A fitted model's guesses for real and hypothetical materials (not calculations).

Calculations on K2NaV2Fe7O16 [Cmc21] with ML-HSE06 yield an estimated band gap E_g of 2.17 eV.